Predictions of a model fitted to DFT for real and hypothetical materials (not simulated directly).

Calculations on amorphous Sb18Te74Si8 with ML-r2SCAN+D3 (remark: a learned potential made the glass) yield a formation energy of 0.04 eV/atom.

With ML-r2SCAN+D3, we obtain for Se-Sb-Ge glass (27 at.% Sb and 16 at.% Ge, balance Se) (remark: a learned potential made the glass) a formation energy of -0.16 eV/atom.

Calculations on amorphous Si77Y12Sr11 oxynitride with 5% N with ML-DFT-r2SCAN (remark: a learned potential made the glass) yield a formation energy of -2.95 eV/atom.

With ML-r2SCAN+D3, we obtain for Te-S-Sb-Si-Ge glass (19 at.% S, 18 at.% Sb, 16 at.% Si and 12 at.% Ge, balance Te) (remark: a learned potential made the glass) a formation energy of -0.12 eV/atom.

With ML-DFT-r2SCAN, we obtain for SiScON glass (31.9 at.% Si, 2.8 at.% Sc, 60.1 at.% O and 5.2 at.% N) (remark: a learned potential made the glass) a formation energy of -2.78 eV/atom.

With ML-r2SCAN+D3, we obtain for Se-Si-As glass (30 at.% Si and 19 at.% As, balance Se) (remark: a learned potential made the glass) a formation energy of -0.25 eV/atom.

With ML-r2SCAN+D3, we obtain for amorphous As30Se70 (remark: a learned potential made the glass) a formation energy of 0.01 eV/atom.

With ML-r2SCAN+D3, we obtain for Se-As-Si glass (41 at.% As and 11 at.% Si, balance Se) (remark: a learned potential made the glass) a formation energy of -0.10 eV/atom.

Calculations on amorphous Ge46As11Se43 with ML-r2SCAN+D3 (remark: a learned potential made the glass) yield a formation energy of -0.07 eV/atom.

With ML-DFT-r2SCAN, we obtain for SiTaON glass (19.4 at.% Si, 15.2 at.% Ta, 42.5 at.% O and 22.9 at.% N) (remark: a learned potential made the glass) a formation energy of -2.16 eV/atom.

With ML-DFT-r2SCAN, we obtain for amorphous Al61Si37Ta2 oxynitride with 14% N (remark: a learned potential made the glass) a formation energy of -2.73 eV/atom.

With ML-DFT-r2SCAN, we obtain for amorphous Sb89Ti11 oxynitride with 32% N (remark: a learned potential made the glass) a formation energy of -1.30 eV/atom.